Machine-learning estimates, not calculations

Mo (111) [Im-3m]/Sb2Te3 (0001) [R-3m] was studied in ML-r²SCAN+rVV10 (remark: this method failed a lab check: work of separation), where its work of separation equals 2.3 J m⁻².

Ti5Si4 (001) [P41212]/LaBi (100) [Fm-3m] was studied in ML-r²SCAN+rVV10, where its work of separation equals 1.7 J m⁻².

Within ML-r²SCAN+rVV10, ScPd3 (100) [Pm-3m]/IrAs3 (100) [Im-3] (remark: this method failed a lab check: work of separation) is found to have a work of separation of 2.5 J m⁻².

Within ML-r²SCAN+rVV10, Pr2O3 (0001) [P-3m1]/YNbO4 (22-1) [C2/c] is found to have a work of separation of 1.7 J m⁻².

Within ML-r²SCAN+rVV10, W(110) on WO3(−101) (monoclinic tungsten trioxide structure) (remark: this method failed a lab check: a work of adhesion's change between two substrates) is found to have a work of separation of 1.4 J m⁻².

Y(0001) on LaPO4(010) (monazite structure) was studied in ML-r²SCAN+rVV10 (remark: this method failed a lab check: a work of adhesion's change between two substrates), where its work of separation equals 1 J m⁻².

Within ML-r²SCAN+rVV10, YSi (111) [Cmcm]/Ca3AsN (100) [Pnma] (remark: this method failed a lab check: work of separation) is found to have a work of separation of 0.9 J m⁻².

Bi2Ir2O7 (111) [Fd-3m]/Cu (110) [Fm-3m] was studied in ML-r²SCAN+rVV10, where its work of separation equals 2 J m⁻².

Zn(0001) on HfSi2(111) (C49 structure) was studied in ML-r²SCAN+rVV10 (remark: this method has passed no lab check, and failed one on pairs that react), where its work of separation equals 1.6 J m⁻².

CuAu3 (100) [Pm-3m]/Ga2Se3 (010) [Cc] was studied in ML-r²SCAN+rVV10 (remark: this method failed a lab check: work of separation), where its work of separation equals 1.3 J m⁻².

Within ML-r²SCAN+rVV10, Pt3Si (110) [C2/m]/CuNbO3 (021) [C2/m] (remark: this method failed a lab check: work of separation) is found to have a work of separation of 1.2 J m⁻².

Within ML-r²SCAN+rVV10, Pnma Ni2Si(101) on P4/nmm Ba2OTe(001) (remark: this method failed a lab check: work of separation) is found to have a work of separation of 1 J m⁻².